Task: estimate the ML-r2SCAN+rVV10 result for pyrochlore La2Zr2O7(110)/orthorhombic KAuO2(001) (remark: this method failed a lab check).
Answer: separation work 0.6 J/m²

Q: What does ML-r2SCAN+rVV10 give for rhombohedral KDyS2(10-14)/TiO2(101) (P4_2/mnm) (remark: this method failed a lab check)?
A: The separation work is 0.8 J/m².

Q: What does ML-r2SCAN+rVV10 give for cubic Si(111)/tetragonal CuAl2(110) (remark: this method failed a lab check)?
A: The separation work is 2.5 J/m².

Q: What does ML-r2SCAN+rVV10 give for rhombohedral CuAlO2(01-12)/tetragonal BaSe3(101) (remark: this method failed a lab check)?
A: The separation work is 0.6 J/m².

Q: What does ML-r2SCAN+rVV10 give for fcc Cu(111)/orthorhombic Ag3PS4(010) (remark: this method failed a lab check)?
A: The separation work is 1.3 J/m².

Q: What does ML-r2SCAN+rVV10 give for fcc Rh(100)/monoclinic Bi2In4S9(100) (remark: this method failed a lab check)?
A: The separation work is 2.4 J/m².

Task: estimate the ML-r2SCAN+rVV10 result for cubic CaSe(100)/cubic KMnF3(100) (remark: this method failed a lab check).
Answer: separation work 1.1 J/m²

Task: estimate the ML-r2SCAN+rVV10 result for hexagonal Re(0001)/cuprite Cu2O(111) (remark: this method failed a lab check).
Answer: separation work 3.1 J/m²

Q: What does ML-r2SCAN+rVV10 give for orthorhombic InS(100)/hexagonal AlN(11-20) (remark: this method failed a lab check)?
A: The separation work is 0.7 J/m².

Task: estimate the ML-r2SCAN+rVV10 result for Cc Cu2SnS3(010) on P21/c As2Se3(010) (remark: this method failed a lab check).
Answer: separation work 0.4 J/m²

Task: estimate the ML-r2SCAN+rVV10 result for β-MoTe2(001)/trigonal Te(10-10) (remark: this method failed a lab check).
Answer: separation work 0.3 J/m²

Q: What does ML-r2SCAN+rVV10 give for orthorhombic Ag2BaSnSe4(100)/PbFCl-type LaSF(001) (remark: this method failed a lab check)?
A: The separation work is 0.5 J/m².